1. cubic Gd₆Cd₂₃ (Fm-3m): ML-r2SCAN, quasi-harmonic to first order r²SCAN orientation-averaged coefficient of linear thermal expansion at 300 K 19.7 ×10⁻⁶ K⁻¹
2. cubic CaZn₄Bi₂O₈ (P2₁3), temperature: 300: ML-r²SCAN Tr(κ_L)/3 of the isotopically pure material at 300 K (BTE, r2SCAN functional) 1.41 W/mK
3. amorphous TiO₂-Ta₂O₅-PbO (molar ratio 74.8:22.7:2.5): ML-r2SCAN+rVV10 (remark: a learned potential made the glass) formation energy relative to the pure elements -3.16 eV atom⁻¹
4. junction between β-Al₀.₇₅In₀.₅Ga₀.₇₅O₃ and β-Al₁.₂₅In₀.₂₅Ga₀.₅O₃ on β-Al₀.₂₅Ga₁.₇₅O₃(001): an ML model of a dielectric-dependent hybrid + SOC (remark: this method failed a lab check) VBO (first layer relative to the second layer) 0.36 eV
5. interface between Pb(111) and B₂O₃(01−11): ML-r2SCAN+rVV10 with HSE06 band edges n-type Schottky barrier height 2.64 eV
6. orthorhombic ZnIn₂SiP₄ (Pmmm), N substituting for P: ML-r2SCAN with HSE06 band edges (remark: further charges may be stable) (1-/0) CTL above the VBM 1.59 eV
7. tetragonal Ba₃InGaSn₆P₈ (P4₂mc): ML-r²SCAN (remark: without LO-TO splitting) maximum zone-center phonon frequency (no LO-TO splitting) 334 cm-1
8. LaRh2GaAs (P4/nmm): ML-r²SCAN E_f -0.99 eV atom⁻¹
9. triclinic Cr₂Ti₆O₁₅ (P-1): ML-r2SCAN+U effective hole mass 16.9 m0
10. cubic magnesium telluride (MgTe) (F-43m), Mg self-interstitial: ML-HSE (remark: further charges may be stable) (0/1+) CTL above the VBM 2.80 eV
11. tetragonal Be₂TeSe (I-42d), F substituting for Se, growth conditions giving the lowest defect formation energy: ML-r2SCAN with HSE06 band edges (remark: further charges may be stable) ΔH_f (E_F = E_VBM + E_g/2) 2.26 eV
12. orthorhombic Cu₃InBi₂ (Cmcm): ML-r2SCAN+rVV10 shear modulus 31.0 GPa
13. monoclinic Ca₃CoNb₂O₉ (P2₁/c): ML-r²SCAN predicted band gap 1.29 eV
14. (111)-oriented cubic YbY₃Se₆ surface (Ia-3): ML-r²SCAN E_vac − E_VBM 5.74 eV
15. amorphous Si₀.₅Y₀.₃₈Al₀.₁₂O₁.₀₃N₀.₄₈: ML-r²SCAN (remark: a learned potential made the glass) predicted band gap E_g including band-tail states 3.55 eV
16. Sr2ScAsO6 (P21/m): ML-r2SCAN+U and HSE06 high-frequency dielectric constant ε_∞ 3.90
17. monoclinic Ca₂NpO₅ (C2/c): ML-r²SCAN effective hole mass 34 m0
18. GaN(000-1)–Ru interface: ML-r2SCAN with HSE06 band edges (remark: this method failed a lab check) n-type Schottky barrier height 1.31 eV
19. (001)-oriented orthorhombic ZrPd₅ surface (Cmmm): ML-r²SCAN E_surf 1.74 J m-2
20. Ni5Pt3 (P2/m), (001) surface: ML-r²SCAN vacuum work function 5.10 eV
21. 6H-SiC(000-1)–Pt₅Ga₃ interface: ML-r²SCAN specific interface energy γ_i 0.73 J m-2
22. tetragonal Li₂ZnSnS₄ (I-4): ML-r2SCAN+rVV10 effective hole mass 1.10 m0
23. Ni(111)/single-layer ZrS₂: ML-r2SCAN+rVV10 with HSE06 band edges (remark: this method failed a lab check) n-type Schottky barrier height 0.47 eV
24. Pt3Ga on ZnO(0001): ML-r2SCAN with HSE06 band edges (remark: this method failed a lab check) n-type Schottky barrier height 0.47 eV